# Properties predicted by machine learning

| formula | case | theory | heat of solution from its element [eV] |
|---|---|---|---|
| Nb | Ru as a dilute alloying solute | ML-r2SCAN meta-GGA | -1.14 |